{"compound": "junction between SrHfO3 and KTa0.25Nb0.75O3 on KTa0.25Sb0.75O3(001)", "method": "an ML model of a dielectric-dependent hybrid with spin–orbit coupling", "remark": "this method failed a lab check", "ΔE_c (KTa0.25Nb0.75O3 relative to SrHfO3) [eV]": -2.97}
{"compound": "junction between SrZr0.25Hf0.75O3 and CaSnO3 on SrZr0.25Hf0.75O3(001)", "method": "an ML model of a dielectric-dependent hybrid with spin–orbit coupling", "remark": "this method failed a lab check", "ΔE_c (CaSnO3 relative to SrZr0.25Hf0.75O3) [eV]": -2.07}
{"compound": "junction between β-Al0.25In0.5Ga1.25O3 and β-Al1.25In0.25Ga0.5O3 on β-Ga2O3(−201)", "method": "an ML model of a dielectric-dependent hybrid with spin–orbit coupling", "remark": "this method failed a lab check", "ΔE_c (β-Al1.25In0.25Ga0.5O3 relative to β-Al0.25In0.5Ga1.25O3) [eV]": 0.80}
{"compound": "junction between PbTiO3 and La0.5Bi0.5AlO3 on NaTaO3(001)", "method": "an ML model of a dielectric-dependent hybrid with spin–orbit coupling", "remark": "this method failed a lab check", "ΔE_c (La0.5Bi0.5AlO3 relative to PbTiO3) [eV]": 0.88}